## Ca3AsN (space group Pnma)
ML-HSE06 results
electronic permittivity: 7.0

## CrK₂Se₃ (space group C2/c, No. 15), neutral vacant selenium site, μ_Se at the Se-rich limit
ML-r2SCAN+rVV10 results
formation energy: 1.4 eV